# Predictions of a model fitted to DFT

ML-r2SCAN+rVV10 shifted to the HSE06 gap gives triclinic CsSbH2F8 (P-1, no. 2) an onset of direct absorption at 10 per μm of 8.13 eV. ML-r2SCAN gives tetragonal Y2Pt4TaGe3 (P-4m2, no. 115) an interband ε2 (2 eV) of 14.4.